* K2SrTaO4F (Cmcm), (010) surface: ML-DFT-r2SCAN surface energy γ 0.31 J/m²
* barium orthosilicate (P21/m, No. 11), Br dopant on an O site (Br_O), defect formation energy minimized over growth conditions: ML-r²SCAN+rVV10 with HSE06 band edges (remark: further charges may be stable) E_form (EF at midgap) 2.04 eV
* NaScMo2O8 (P-3m1, No. 164), (0001) facet: ML-r²SCAN+rVV10 IP 7.55 eV
* amorphous Co–Si–B–P (70 at.% Co, 6 at.% Si, 10 at.% B and 14 at.% P): ML-DFT-r2SCAN (remark: a learned potential made the glass) mass density ρm 7.76 g cm⁻³
* C5H5ClCuN3O2 (P-1, No. 2): ML-r²SCAN+rVV10 hole effective mass mh* 11.3 m_0
* TaTeSi (Pnma, No. 62): ML-DFT-r2SCAN unscreened plasma frequency 3.33 eV
* Pbcm CaNb2O4(100) on a F-43m ZnSe(110) substrate: ML-r²SCAN+rVV10 with HSE06 band edges valence band step from ZnSe to CaNb2O4 1.79 eV
* TaRh4Al5 (P4/mmm, No. 123): ML-DFT-r2SCAN estimated band gap Eg 0.00 eV
* Fm-3m LaSe(100)/Fm-3m Cu(100) stack, coincidence cell 2: ML-r²SCAN+rVV10 (remark: this method failed a lab check) work of separation 1.70 J/m²
* Ac2AlN3 (Imm2, No. 44), (1 0 0) facet: ML-DFT-r2SCAN IP 2.72 eV
* Bi(0001) on Sn-terminated SrSnO3(010): ML-r²SCAN+rVV10 (remark: this method failed a lab check) work of separation 0.60 J/m²
* C2/c SrGa4O7(100) on a Fd-3m Ge(100) substrate: ML-r²SCAN+rVV10 with HSE06 band edges valence band step from Ge to SrGa4O7 -3.25 eV
* Cmcm ScSi(111)/F-43m ZnSe(110) stack: ML-r²SCAN+rVV10 (remark: this method failed a lab check) work of separation 1.00 J/m²
* CaGaBi2 (P4/nmm, No. 129): ML-r²SCAN+rVV10 estimated band gap Eg 0.00 eV
* InxGa1−xAs (x = 0.8125)/AlSb, (001) orientation, at the in-plane lattice constant of GaAs: ML-HSE06 + spin-orbit coupling (remark: this method failed a lab check) conduction band step from In0.8125Ga0.1875As to AlSb 0.55 eV
* Sr2W2O7 (C2/c, No. 15): ML-r²SCAN+U formation energy from the elements -2.69 eV/atom
* amorphous Mg61Si39 oxynitride with 39% N: ML-DFT-HSE06 (remark: a learned potential made the glass) estimated band gap (tail states included) 3.80 eV
* Ba2InSe4 (P21/m, No. 11): ML-r²SCAN+rVV10 estimated band gap Eg 0.00 eV
* Ca2Zn2GaAs (Cm, No. 8): ML-DFT-r2SCAN formation energy from the elements -0.69 eV/atom
* AuIn2(111) contact to ZrSe2 monolayer: ML-r²SCAN+rVV10 unrelaxed work of separation W_sep 0.57 J/m²
* Sr2Ni2GeP (Cmc21, No. 36), (0 1 0) facet: ML-DFT-r2SCAN work function 1.81 eV
* Mg2In2GaAgAu2 (Fmmm, No. 69), Au_i diffusion, path: the easiest: ML-r²SCAN on a learned potential's paths migration barrier 0.28 eV
* AgBa2GaTe4 (I-4): ML-r²SCAN+rVV10 bulk modulus B 33.0 GPa
* Al2Ga2SiSb2Se (P-1, No. 2): ML-r²SCAN+rVV10 formation energy from the elements -0.25 eV/atom